* CF₂InSc (P3m1): ML-HSE clamped-ion dielectric permittivity ε(∞) 5.50
* InMn₃S₁₀SbZr₃ (P2₁): ML-r²SCAN r2SCAN high-frequency relative permittivity 9.3
* ScInGeBr6 (P312): ML-r2SCAN and r2SCAN+rVV10 clamped-ion dielectric permittivity ε(∞) 4.53
* MnNaO₂ (I-42d): ML-HSE clamped-ion dielectric permittivity ε(∞) 3.48